Estimates, from a fitted model

For each compound: ML-estimated band gap energy [electron volts]; ML-estimated Debye θ [K]; ML-estimated high-frequency dielectric constant; ML-estimated thermal conductivity [W/(m K)]; ML-estimated volume per atom [Å³]
KNbAg$_{2}$Se$_{4}$ | 1.94 145 5.7 0.56 28
GaB$_{6}$ | 1.75 847 8.8 24.1 8.8
CdSi$_{0.98}$Sn$_{0.02}$As$_{2}$ | 1.51 275 11.0 4.05 24
Tb4SmInS9 | 2.03 284 7.0 0.94 22
AgB$_{2}$Se$_{3}$Br | 2.44 173 5.6 1.17 22
Sr$_{0.99}$Er$_{0.01}$Al$_{4}$Te$_{7}$ | 2.24 184 6.7 0.77 32
Ba$_{2}$Nd$_{2}$Se$_{5}$ | 2.13 211 6.2 0.94 31
Cs$_{2}$SmPrHgS$_{5}$ | 2.66 197 5.1 0.56 29
Ba$_{2}$As$_{1.17}$Bi$_{0.83}$Se$_{5}$ | 1.23 191 9.5 0.478 30
NdMgPO | 2.21 417 6.7 4.32 18.3
InPS$_{3}$ | 2.38 212 6.6 1.51 22
Li2CdSn0.8Ge0.2Se4 (Pmn21) | 2.03 214 5.4 2.01 26
Sr3ScNb3O12 (R-3) | 4.07 463 4.41 1.26 13.0
Ca$_{0.37}$Sn$_{0.63}$Se | 1.10 233 13.8 0.98 27
Li5NaAs2 | 1.74 432 6.5 3.18 17.3
Mo$_{0.7}$W$_{0.3}$S$_{2}$ | 1.99 293 11.9 74 17.7
K$_{0.06}$Li$_{2.94}$Cu$_{2}$O$_{4}$ | 1.10 445 5.3 4.29 10.0
CN$_{2}$O$_{2}$Pr$_{2}$ (P$\bar{3}$m1) | 4.05 289 3.98 4.43 15.9
Li3Ba3Sm2In3N8 | 1.70 355 6.8 2.02 16.1
Mg0.188Ag0.012Ni0.2Co0.2Cu0.2Zn0.2O | 2.11 439 4.89 3.84 10.2
Sr$_{3}$Li$_{12}$Ir$_{2}$B$_{6}$S$_{22}$ | 2.41 303 4.69 1.37 18.6
BaCdGeTe4 | 1.26 152 7.6 0.64 35
VGaTe$_{5}$ | 0.51 172 14.6 0.86 29
Cd$_{0.39}$Mg$_{0.61}$Fe$_{2}$O$_{4}$ | 1.86 537 4.72 5.6 11.0